Values estimated by a neural network (not first-principles results)

Crystal & Symmetry & System & Functional & Remark & Result \\
\hline
Fr2NbBr5Cl & I4mm & - & ML-r²SCAN+rVV10 & - & electron effective mass 2.43 electron masses \\
Sr2ScGaO5 & Ima2 & Pt on Sr's site & ML-HSE06 hybrid DFT & further charges may be stable & transition level above valence band (+1/0) 1.12 eV \\
interface of In$_{0.625}$Ga$_{0.375}$As$_{0.875}$P$_{0.125}$ with MgSe on GaAs$_{0.8125}$Sb$_{0.1875}$(001) & - & - & ML-HSE06+SOC & this method failed a lab check & hole barrier from the first layer into the second 1.86 eV \\
Ta$_4$Ni$_2$Pt$_3$(001) & Immm & - & an ML model of the study of adsorption in HSE06+D4 (starting from r²SCAN's structures) & - & adsorption energy of O by HSE06+D4 -1.54 eV \\
BaIrGe$_2$Si & I4mm & - & ML-r2SCAN meta-GGA & - & plasma frequency 4.13 eV \\
melt-quenched amorphous silicon titanium boron oxide (Si$_{0.63}$Ti$_{0.19}$B$_{0.18}$O$_{1.91}$) & - & - & ML-r2SCAN meta-GGA & a learned potential made the glass & static dielectric constant 4.99 \\
antifluorite Be$_2$C & - & lithium on the beryllium site (Li$_{Be}$) & ML-HSE06 hybrid DFT & further charges may be stable & transition level above valence band (0/-1) 0.00 eV \\
Mg$_3$Rh$_4$Al & P4/mmm & - & ML-r2SCAN meta-GGA & - & plasma frequency 6.37 eV \\